* In4CdO7 (C2/m), neutral oxygen vacancy, oxygen-rich environment: ML-DFT-r2SCAN ΔEf 3.4 eV
* V4SiC2 (Cmcm), neutral carbon vacancy, carbon-rich environment: ML-DFT-r2SCAN ΔEf 1.6 eV
* Ti3SnO8 (Cmmm), neutral oxygen vacancy, oxygen-rich environment: ML-DFT-r2SCAN ΔEf 4.1 eV
* MgRuSn4 (I4/mcm), neutral Ru vacancy, Ru-rich: ML-DFT-r2SCAN ΔEf 2.3 eV
* YCo2 (P63/mmc), neutral Y vacancy, Y-rich: ML-DFT-r2SCAN ΔEf 1.6 eV
* HoCrCoSi2 (P4/nmm), neutral Si vacancy, Si-rich: ML-DFT-r2SCAN ΔEf 3.0 eV
* Ba6PN (C2/m), neutral barium vacancy, barium-rich environment: ML-DFT-r2SCAN ΔEf 1.2 eV
* BaPt4Sn12 (Im-3), neutral barium vacancy, barium-rich environment: ML-DFT-r2SCAN ΔEf 3.7 eV
* Li5Ni4CoO10 (C2/m), neutral oxygen vacancy, oxygen-rich environment: ML-r²SCAN+U ΔEf 2.1 eV
* Na2NpS4 (Pbca), neutral sulfur vacancy, sulfur-rich environment: ML-r²SCAN+U ΔEf 0.7 eV
* ZrCuV2 (P4/nmm), neutral Cu vacancy, Cu-rich: ML-DFT-r2SCAN ΔEf 1.5 eV
* Tl2Ag2SiTe4 (Fmm2), neutral tellurium vacancy, tellurium-rich environment: ML-DFT-r2SCAN ΔEf 1.4 eV